This document contains no calculations or measurements, only machine-learned estimates of what each named method would give. Some random noise has been added.

Result for C at an interstitial site held at a vacant site bordered by one C in substitutional positions in Si, estimated HSE06 level, interstitial binding energy (relative to the existing neutral cluster and a distant neutral interstitial, positive if bound): 5.1 eV.
The entry for the Pt adatom as a nearest neighbour of a single Be atom replacing Te in monolayer MoTe2 (remark: all defects neutral) records the estimated HSE06 binding energy as 2.14 eV.
The estimated r2SCAN value of the segregation energy (dopant energy at the best interface site minus that inside the semiconductor) for an extra Ni atom between lattice sites at the plane of contact between TiAl and Si(111) (remark: an idealized interface) is -1.2 eV.
Note that the estimated HSE06 association energy (energy released on pairing, with all species neutral) for the Mg_Al substitutional defect immediately neighbouring a vacancy left by a missing Al atom in zinc-blende AlAs is 0.5 eV.
Estimated HSE06 | Al at an interstitial site attached to a vacancy with one N on neighbouring lattice sites in silicon | incremental binding energy (separate cluster and interstitial minus the combined complex, all neutral) | about 5.54 eV
Estimated HSE06 predicts the neutral-pair binding energy (positive when the pair is more stable than its separate neutral parts) for Ge (Fd-3m) containing a single Pt atom replacing Ge and one Pd atom in place of a host Ge atom as nearest neighbours to be about 0.2 eV.
In this work, the interfacial work of separation (both surfaces relaxed, impurity retained by the one that binds it more strongly) for TiN(001) in contact with WC-ended W2C(110) (ζ-Fe2N structure) across an interface containing a sheet density of 5.0e14 N atoms per cm² (remark: not checked against measurements) at the estimated r2SCAN level is 1.4 J/m².
The estimated HSE06 pair stabilization energy (energy saved by combining two neutral defects into a neutral complex) for a complex of an extra Cl atom between lattice sites and a single F atom replacing O at nearest-neighbour separation in anatase TiO2 is about 3.1 eV.
Method: estimated r2SCAN; property: energy of segregation (dopant at the optimal interface site minus dopant in the semiconductor); structure: As substituting for Si at the junction of BaGe6 and Si(001) (remark: an idealized interface); value: -1.7 eV.
Applied to the Ir(111)/B-ended VB2(0001) (aluminium diboride structure) interface after the addition of 9.3 atoms of Al per square nanometre (remark: this method has passed no lab check, and failed one on pairs that react), estimated r2SCAN+rVV10 gives the relaxed interfacial work of separation as 3.7 J/m².
The stepwise interstitial binding energy obtained with estimated HSE06 for the complex formed when B at an interstitial site joins a dopant-vacancy complex of composition N4V in germanium (remark: all defects neutral) is 3.6 eV.
